Surrogate-model predictions

{"formula": "film of HfSi (001) on Co2Si (100)", "xc": "ML-r²SCAN+rVV10", "work of separation [J/m²]": 5.03}
{"formula": "film of Y2C (0001) on HfB2 (0001)", "xc": "ML-r²SCAN+rVV10", "work of separation [J/m²]": 4.27}
{"formula": "film of YB4 (110) on ThP (100)", "xc": "ML-r²SCAN+rVV10", "work of separation [J/m²]": 2.21}
{"formula": "film of TaRu (110) on ZrN (100)", "xc": "ML-r²SCAN+rVV10", "work of separation [J/m²]": 3.49}
{"formula": "Ba(110) on Al2O3(100) (β-gallia structure)", "xc": "ML-r²SCAN+rVV10", "remark": "this method failed a lab check: a work of adhesion's change between two substrates", "work of separation [J/m²]": 0.48}
{"formula": "film of CoGa (110) on ZnGeAs2 (110)", "xc": "ML-r²SCAN+rVV10", "remark": "this method failed a lab check: work of separation", "work of separation [J/m²]": 1.65}
{"formula": "Fm-3m Al(111) on Pm-3m BaSnO3(110)", "xc": "ML-r²SCAN+rVV10", "remark": "this method failed a lab check: work of separation", "work of separation [J/m²]": 2.27}
{"formula": "film of ZrRu (110) on Nb3B4 (101)", "xc": "ML-r²SCAN+rVV10", "work of separation [J/m²]": 5.25}
{"formula": "Pm-3m HoHg(111) on I4/mmm Mn3Ga(001)", "xc": "ML-r²SCAN+rVV10", "work of separation [J/m²]": 2.45}
{"formula": "P42/mnm Ti2N(210) on Fd-3m LaMg2(111)", "xc": "ML-r²SCAN+rVV10", "work of separation [J/m²]": 2.5}
{"formula": "I41md TaAs(001) on P-421m BaSe3(001)", "xc": "ML-r²SCAN+rVV10", "remark": "this method failed a lab check: work of separation", "work of separation [J/m²]": 2.44}
{"formula": "film of Ta2N (11-2-1) on As2SO6 (001)", "xc": "ML-r²SCAN+rVV10", "remark": "this method failed a lab check: work of separation", "work of separation [J/m²]": 1.43}
{"formula": "film of ThN (100) on Ga2AsP (001) [zincblende (100)]", "xc": "ML-r²SCAN+rVV10", "remark": "this method failed a lab check: work of separation", "work of separation [J/m²]": 1.89}
{"formula": "P63/mmc Ta3AlC2(0001) on P63/mmc Ti3AlC2(0001)", "xc": "ML-r²SCAN+rVV10", "work of separation [J/m²]": 5.4}
{"formula": "film of Y2BiO2 (101) on BaPdS2 (010)", "xc": "ML-r²SCAN+rVV10", "remark": "this method failed a lab check: work of separation", "work of separation [J/m²]": 1.33}
{"formula": "Pm-3m ScPd3(100) on Pnma PrScO3(001)", "xc": "ML-r²SCAN+rVV10", "remark": "this method failed a lab check: work of separation", "work of separation [J/m²]": 1.8}
{"formula": "film of BaAg5 (11-21) on cubic ZnS (110)", "xc": "ML-r²SCAN+rVV10", "remark": "this method failed a lab check: work of separation", "work of separation [J/m²]": 0.9}
{"formula": "film of WC (11-20) on Ti6Ge5 (110)", "xc": "ML-r²SCAN+rVV10", "work of separation [J/m²]": 4.36}
{"formula": "film of LaCu2 (10-11) on PtGe2 (010)", "xc": "ML-r²SCAN+rVV10", "work of separation [J/m²]": 2.24}
{"formula": "film of BaAg5 (11-21) on Ni (111)", "xc": "ML-r²SCAN+rVV10", "work of separation [J/m²]": 2.37}
{"formula": "film of δ-NbN (100) on Cu6Sn5 (110)", "xc": "ML-r²SCAN+rVV10", "work of separation [J/m²]": 1.42}
{"formula": "film of ScRh3 (100) on CuAl2 (211)", "xc": "ML-r²SCAN+rVV10", "work of separation [J/m²]": 5.03}
{"formula": "film of CrO2 (101) on MgGeN2 (100)", "xc": "ML-r²SCAN+rVV10", "remark": "this method failed a lab check: work of separation", "work of separation [J/m²]": 2}
{"formula": "film of PdTe (10-10) on ZnCN2 (100)", "xc": "ML-r²SCAN+rVV10", "remark": "this method failed a lab check: work of separation", "work of separation [J/m²]": 0.37}
{"formula": "film of AlF3 (11-20) on CsCl (110)", "xc": "ML-r²SCAN+rVV10", "work of separation [J/m²]": 0.31}
{"formula": "film of Sb2Te (0001) on ZnTe (110)", "xc": "ML-r²SCAN+rVV10", "remark": "this method failed a lab check: work of separation", "work of separation [J/m²]": 0.2}
{"formula": "film of Ta2C (0001) on CaTi2O4 (001)", "xc": "ML-r²SCAN+rVV10", "work of separation [J/m²]": 2.64}
{"formula": "film of TiS2 (0001) on 6H SiC (0001)B", "xc": "ML-r²SCAN+rVV10", "work of separation [J/m²]": 1.13}
{"formula": "B-type pentoxide-type Nb2O5 (110)–Re (0001) interface", "xc": "ML-r²SCAN+rVV10", "remark": "this method failed a lab check: a work of adhesion's change between two substrates", "work of separation [J/m²]": 1.71}
{"formula": "Fe2P-type Pd2Si (11−21)–La (111) interface", "xc": "ML-r²SCAN+rVV10", "remark": "this method has passed no lab check, and failed one on pairs that react", "work of separation [J/m²]": 2.87}
{"formula": "film of NbGa3 (101) on Nb5N6 (10-12)", "xc": "ML-r²SCAN+rVV10", "work of separation [J/m²]": 2.7}
{"formula": "film of DyH2 (110) on TeO3 (01-12)", "xc": "ML-r²SCAN+rVV10", "remark": "this method failed a lab check: work of separation", "work of separation [J/m²]": 5.14}